* Sc2FeSbO7 in Imma, (010) slab: ML-r2SCAN+U E_vac − E_VBM 6.36 eV
* Na3BeAlSi2O8 in P21212: ML-DFT (r2SCAN) electronic contribution to the dielectric constant from r2SCAN 2.40
* cubic RbH(110)/cubic InP(110): ML-r2SCAN+rVV10 with HSE06 band edges valence-band offset (film minus the substrate) -1.79 eV
* amorphous W20.6Ba8.8O70.6: ML-r2SCAN+rVV10 (remark: a learned potential made the glass) Young's modulus 33.9 GPa
* film of Cd(0001) on Al2O3(11−20) (corundum structure): ML-r2SCAN+rVV10 (remark: this method failed a lab check) separation work 0.55 J m⁻²
* Pd3Ni2In in Cmmm: ML-DFT (r2SCAN) plasma frequency 4.38 eV
* NiInMnNbO6 in Pc: ML-DFT (r2SCAN) E_f -2.13 eV per atom
* Au4O5Ag in Pmmm: ML-DFT (r2SCAN) predicted bandgap 0.00 eV
* Hf3N in C2221, (010) slab: ML-DFT (r2SCAN) surface energy σ 2.26 J m⁻²
* KTaO3/KTaxSb1−xO3 (x = 0.5) heterojunction, (001) orientation, at the in-plane lattice constant of CaZr0.25Hf0.75O3: an ML model of a dielectric-dependent hybrid with spin–orbit coupling (remark: this method failed a lab check) conduction-band offset (second layer minus the first layer) 0.83 eV
* KOF6 in P-1, (001) slab, from the bulk band edges: ML-DFT (r2SCAN) E_vac − E_VBM 8.25 eV
* cubic perovskite RbMgCl3: ML-G0W0 with spin-orbit coupling predicted bandgap 7.76 eV